Neural-network predictions for known or invented materials (not first-principles results):

[ML-r2SCAN] YbIn₃ in Fm3̄m, #225, (311) surface: vacuum work function = 3.80 eV
[ML-r2SCAN] SrNa₄O₈ in P3̄1m, #162 (remark: without LO-TO splitting): highest phonon wavenumber at q = 0 (without LO–TO splitting) = 983 1/cm